Approximate values from a learned model for known or invented materials.

compound & symmetry & method & result \\
\hline
monoclinic K2Ni2TeO6 & No. 12 & ML-r2SCAN+U & electron effective mass m* 0.51 m_e \\
LaCu2 on AlN(0001) & - & ML-r²SCAN & interface energy E_int 1.39 J/m2 \\